Q: What does ML-r²SCAN shifted to the HSE06 gap give for PaSnO4Cl (C2/m)?
A: The double refraction for 589 nm light is 0.101.